{"formula": "Sr2SBr2", "sg": "Pnma", "xc": "ML-r2SCAN+rVV10", "E [GPa]": 40.6}
{"formula": "La2Nb3P4Ir3Pd4", "sg": "P-3m1", "xc": "ML-r2SCAN", "E_coh per atom [eV per atom]": 5.83}
{"formula": "Cu2AlBr6", "sg": "C2/m", "xc": "ML-r2SCAN+U+rVV10 shifted to the HSE06 gap", "Δn (long-wavelength limit)": 0.98}
{"formula": "Sr6TeS5", "sg": "C2/m", "xc": "ML-r2SCAN+rVV10", "density-of-states mass of conduction electrons [m0]": 0.94}
{"formula": "ZrBaCu", "sg": "F-43m", "xc": "ML-r2SCAN", "density [g cm⁻³]": 5.63}
{"formula": "Y5AlAs", "sg": "P4/mmm", "xc": "ML-r2SCAN", "stiffness coefficient c66 [GPa]": 38.2}
{"formula": "Sr2In2O5", "sg": "R3m", "xc": "ML-r2SCAN", "m_pol (holes) [m0]": 4.3}
{"formula": "In7As5Te3", "sg": "C2", "xc": "ML-r2SCAN+rVV10 shifted to the HSE06 gap", "ideal solar cell efficiency η (thickness L = 0.5 μm, direct absorption) [%]": 20.0}
{"formula": "LaAu7", "sg": "Fm-3m", "xc": "ML-r2SCAN", "stiffness coefficient c44 [GPa]": 15.2}
{"formula": "Sr3Sn4Al2", "sg": "C2/m", "xc": "ML-r2SCAN", "g(EF) [per eV per atom]": 0.126}
{"formula": "Mg4P6N12Te", "sg": "P63mc", "xc": "ML-r2SCAN", "mean atomic volume [Å³ per atom]": 12.3}
{"formula": "Sr2Y2O5", "sg": "P21/m", "xc": "ML-r2SCAN", "stiffness coefficient c33 [GPa]": 164}